Surrogate-model predictions

surrogate r2SCAN+rVV10 run on R-3m MoB2(10-11) on Pnma BiF3(100) (remark: this method failed a lab check: work of separation) finished: work per unit area to separate the interface into two free surfaces = 1.76 J m⁻²
surrogate r2SCAN+rVV10 run on Al(111) on Ta3N5(110) (pseudobrookite structure) (remark: this method failed its lab check) finished: reversible work per unit area to separate the interface into two free surfaces = 1.3 J m⁻²
surrogate r2SCAN+rVV10 run on CuScS2(11-20) covered by K2Te(111) finished: work per unit area to separate the interface into two free surfaces = 0.38 J m⁻²
surrogate r2SCAN+rVV10 run on R-3m PdCoO2(01-12) on P63/mmc Ta3AlC2(0001) finished: work per unit area to separate the interface into two free surfaces = 3.94 J m⁻²
surrogate r2SCAN+rVV10 run on R-3c AlF3(0001) on Pn-3m SiC2N4(111) finished: work per unit area to separate the interface into two free surfaces = 1.04 J m⁻²
surrogate r2SCAN+rVV10 run on Cr(110) covered by MoP(10-11) finished: work per unit area to separate the interface into two free surfaces = 4.12 J m⁻²
surrogate r2SCAN+rVV10 run on SrZn2As2(0001) covered by NiTe2(0001) (remark: this method failed a lab check: work of separation) finished: work per unit area to separate the interface into two free surfaces = 0.45 J m⁻²
surrogate r2SCAN+rVV10 run on SrPd2(110) covered by CoGa(110) finished: work per unit area to separate the interface into two free surfaces = 2.64 J m⁻²
surrogate r2SCAN+rVV10 run on P6/mmm YCo5(10-10) on P-3m1 CaMg2As2(0001) (remark: this method failed a lab check: work of separation) finished: work per unit area to separate the interface into two free surfaces = 2.13 J m⁻²
surrogate r2SCAN+rVV10 run on Al(110) covered by Ti8Se3(001) finished: work per unit area to separate the interface into two free surfaces = 2.42 J m⁻²
surrogate r2SCAN+rVV10 run on Ru7B3(10-10) covered by MoB2(01-12) finished: work per unit area to separate the interface into two free surfaces = 4.74 J m⁻²
surrogate r2SCAN+rVV10 run on NbAs(001) covered by Ag(100) finished: work per unit area to separate the interface into two free surfaces = 2.74 J m⁻²
surrogate r2SCAN+rVV10 run on NbB2(0001) covered by NbC(100) finished: work per unit area to separate the interface into two free surfaces = 4.22 J m⁻²
surrogate r2SCAN+rVV10 run on WSi2(001) covered by PdGa(100) finished: work per unit area to separate the interface into two free surfaces = 2.8 J m⁻²
surrogate r2SCAN+rVV10 run on Ca3BiN(100) covered by ScNi2(110) (remark: this method failed a lab check: work of separation) finished: work per unit area to separate the interface into two free surfaces = 1.84 J m⁻²
surrogate r2SCAN+rVV10 run on Ni(001)/WO3(−101) interface (remark: this method failed a lab check: a work of adhesion's change between two substrates) finished: reversible work per unit area to separate the interface into two free surfaces = 1.2 J m⁻²